Estimated by a model fitted to DFT

[ML-predicted r2SCAN+rVV10] hexagonal NdGa₂(101̄1)/TaN(101̄0) (P6̄2m) interface: work of separation = 3.16 J/m²
[ML-predicted r2SCAN+rVV10] cubic SrHg(100)/hexagonal LaGa₂(101̄1) interface: work of separation = 1.66 J/m²
[ML-predicted r2SCAN+rVV10] hexagonal K₃Bi(101̄1)/trigonal PtS₂(0001) interface: work of separation = 0.6 J/m²
[ML-predicted r2SCAN+rVV10] rhombohedral YOF(011̄2)/trigonal Er₂O₂Se(0001) interface: work of separation = 1.92 J/m²
[ML-predicted r2SCAN+rVV10] hexagonal TiB₂(0001)/orthorhombic CaTi₂O₄(010) interface: work of separation = 4.35 J/m²
[ML-predicted r2SCAN+rVV10] fcc Th(100)/tetragonal Cr₅B₃(001) interface: work of separation = 3.64 J/m²
[ML-predicted r2SCAN+rVV10] hexagonal ScAl₃C₃(0001)/rhombohedral GeTe(112̄0) interface: work of separation = 1.76 J/m²
[ML-predicted r2SCAN+rVV10] fcc Co(100)/monoclinic InTaO₄(010) interface (remark: this method failed a lab check: work of separation): work of separation = 1.67 J/m²
[ML-predicted r2SCAN+rVV10] Im-3m Nb(100) on P63/mmc Re(10-10): work of separation = 5.07 J/m²
[ML-predicted r2SCAN+rVV10] fcc Pt(111)/cubic GaN(111)B interface (remark: this method failed a lab check: work of separation): work of separation = 2.53 J/m²
[ML-predicted r2SCAN+rVV10] Imma BaAg2(121) on Fd-3m LaMg2(100): work of separation = 1.36 J/m²
[ML-predicted r2SCAN+rVV10] hexagonal Cd(0001)/rhombohedral CdCl₂(0001) interface (remark: this method failed a lab check: work of separation): work of separation = 0.28 J/m²
[ML-predicted r2SCAN+rVV10] tetragonal MoSi₂(110)/orthorhombic InS(100) interface (remark: this method failed a lab check: work of separation): work of separation = 1.16 J/m²
[ML-predicted r2SCAN+rVV10] hexagonal Hf(0001)/B2 ErMg(111) interface: work of separation = 2.79 J/m²
[ML-predicted r2SCAN+rVV10] Pm-3m MgPd(100) on Pnma PbBr2(100) (remark: this method failed a lab check: work of separation): work of separation = 0.77 J/m²
[ML-predicted r2SCAN+rVV10] hexagonal Ta₂GaC(0001)/δ-NbN(100) interface: work of separation = 3.29 J/m²